| Crystal | Symmetry | Method | Estimated bandgap energy [eV] |
|---|---|---|---|
| YbTa3Br12Cl5 | P21 | ML-r2SCAN | 0.2 |